ML-r2SCAN+rVV10 with HSE06 band edges predicts that rhombohedral BaTiO₃(112̄0) on fluorite CaF₂(111), lattice match 2 has a VBM of BaTiO₃ relative to CaF₂ of 2.77 eV.
ML-r2SCAN gives Ca₂₀B₇N₂₆ in R3̄m a B_0 of 95 GPa.
ML-r2SCAN+rVV10 with HSE06 band edges predicts that Pb(111)/1L-TiS₃ (remark: this method failed a lab check) has a Schottky barrier height for electrons of 0.19 eV.
ML-HSE06 gives amorphous Si94Ti6 oxynitride with 23% N (remark: a learned potential made the glass) an estimated bandgap with tail states of 3.46 eV.